Properties predicted by machine learning for real and hypothetical materials (not calculations).

hexagonal C6H6N9K3O3 (P-62c, #190) was studied in ML-r²SCAN+rVV10 (remark: without LO-TO splitting), where its highest zone-center phonon equals 3564 cm-1.
Within ML-DFT-r2SCAN, Ti7SnNb4O26 (P2/m) (remark: without LO-TO splitting) is found to have a highest zone-center phonon of 887 cm-1.
tetragonal BaHfNa2Se4 (P4/mbm, #127) was studied in ML-r²SCAN+rVV10 (remark: without LO-TO splitting), where its highest zone-center phonon equals 258 cm-1.
monoclinic Cr3F8 (P2_1/c, #14) was studied in ML-r²SCAN+rVV10 (remark: without LO-TO splitting), where its highest zone-center phonon equals 643 cm-1.
Within ML-r²SCAN+U, orthorhombic Fe2MgO5 (Cmcm, #63) (remark: without LO-TO splitting) is found to have a highest zone-center phonon of 744 cm-1.
AgBiW2O8 (I-4) was studied in ML-DFT-r2SCAN (remark: without LO-TO splitting), where its highest zone-center phonon equals 915 cm-1.
Within ML-DFT-r2SCAN, CaBi (Cmcm) (remark: without LO-TO splitting) is found to have a highest zone-center phonon of 181 cm-1.
Within ML-DFT-r2SCAN, rhombohedral Mg2Ni9Pd (R-3m, #166) (remark: without LO-TO splitting) is found to have a highest zone-center phonon of 331 cm-1.
trigonal CaOSSiTe (P3, #143) was studied in ML-r²SCAN+rVV10 (remark: without LO-TO splitting), where its highest zone-center phonon equals 964 cm-1.
Within ML-r²SCAN+rVV10, YBiSe3 (P21/m) (remark: without LO-TO splitting) is found to have a highest zone-center phonon of 214 cm-1.
tetragonal OTeZn2 (I-42d, #122) was studied in ML-DFT-r2SCAN (remark: without LO-TO splitting), where its highest zone-center phonon equals 434 cm-1.
monoclinic BaRbS4V (P2_1/m, #11) was studied in ML-r²SCAN+rVV10 (remark: without LO-TO splitting), where its highest zone-center phonon equals 500 cm-1.
orthorhombic Hg4Se3Te (Pmm2, #25) was studied in ML-DFT-r2SCAN (remark: without LO-TO splitting), where its highest zone-center phonon equals 162 cm-1.
SrCaTi2O6 (I4mm) was studied in ML-DFT-HSE06 (remark: without LO-TO splitting), where its highest zone-center phonon equals 853 cm-1.
MgCd3O4 (Cm) was studied in ML-DFT-r2SCAN (remark: without LO-TO splitting), where its highest zone-center phonon equals 533 cm-1.
Within ML-r²SCAN+U, orthorhombic FrFePO4·6H2O (Imm2, #44) (remark: without LO-TO splitting) is found to have a highest zone-center phonon of 3454 cm-1.
Within ML-DFT-r2SCAN, trigonal Ba3Nb2O9Sr (P-3m1, #164) (remark: without LO-TO splitting) is found to have a highest zone-center phonon of 816 cm-1.
triclinic AlGa3O20Sn7Sr7 (P-1, #2) was studied in ML-DFT-r2SCAN (remark: without LO-TO splitting), where its highest zone-center phonon equals 797 cm-1.
Within ML-r²SCAN+rVV10, C4H6ClAg3Zn (P21) (remark: without LO-TO splitting) is found to have a highest zone-center phonon of 3068 cm-1.
Within ML-r²SCAN+U, Cd3Ti2MoO9 (C2/m) (remark: without LO-TO splitting) is found to have a highest zone-center phonon of 791 cm-1.
Within ML-r²SCAN+rVV10, W3MoS2Se6 (P-6m2) (remark: without LO-TO splitting) is found to have a highest zone-center phonon of 410 cm-1.
Within ML-r²SCAN+rVV10, Cd4Si3SnAs6P2 (P1) (remark: without LO-TO splitting) is found to have a highest zone-center phonon of 448 cm-1.
Within ML-r²SCAN+rVV10, tetragonal Au6B2Ba4S16Si3 (P-4m2, #115) (remark: without LO-TO splitting) is found to have a highest zone-center phonon of 731 cm-1.
monoclinic Ca3EuI2N2 (Pm, #6) was studied in ML-r²SCANh (remark: without LO-TO splitting), where its highest zone-center phonon equals 478 cm-1.
Within ML-r²SCAN+rVV10, GeSb2Te4 (R3m) (remark: without LO-TO splitting) is found to have a highest zone-center phonon of 183 cm-1.
rhombohedral F6MgPd (R-3, #148) was studied in ML-DFT-r2SCAN (remark: without LO-TO splitting), where its highest zone-center phonon equals 611 cm-1.
Cd3Fe9O16 (Cc) was studied in ML-r²SCAN+rVV10 (remark: without LO-TO splitting), where its highest zone-center phonon equals 683 cm-1.
monoclinic Cs7F47Mn14Sn5 (P2_1/c, #14) was studied in ML-DFT-r2SCAN (remark: without LO-TO splitting), where its highest zone-center phonon equals 506 cm-1.
monoclinic Ba2O2SiTe2 (P2_1/m, #11) was studied in ML-r²SCAN+rVV10 (remark: without LO-TO splitting), where its highest zone-center phonon equals 850 cm-1.
Within ML-r²SCANh, Rb2Ge2S5 (C2/c) (remark: without LO-TO splitting) is found to have a highest zone-center phonon of 471 cm-1.
Within ML-r²SCAN+rVV10, triclinic C13H11FeNO (P-1, #2) (remark: without LO-TO splitting) is found to have a highest zone-center phonon of 3244 cm-1.
monoclinic CoNaNiO6V (C2, #5) was studied in ML-DFT-r2SCAN (remark: without LO-TO splitting), where its highest zone-center phonon equals 774 cm-1.